Values estimated by a neural network for known or invented materials (not first-principles results).

Q: What does ML-RPBE give for AcMnN$_2$(102) in No. 122?
A: The adsorption energy of NH by RPBE is -0.09 eV.

Task: estimate the ML model of the study of adsorption in HSE06 (starting from r2SCAN's structures) result for SiNi$_9$Ge$_2$Te$_2$S$_2$(061) in No. 63.
Answer: adsorption energy of N by HSE06 1.09 eV

Q: What does an ML model of the study of adsorption in HSE06 (starting from r2SCAN's structures) give for the (11-22) surface of In3O in P-31c?
A: The adsorption energy of H2O by HSE06 is -0.30 eV.

Task: estimate the ML model of the study of adsorption in HSE06+D4 (starting from r2SCAN's structures) result for ScNiBiO(001) in No. 129.
Answer: adsorption energy of O by HSE06+D4 -0.06 eV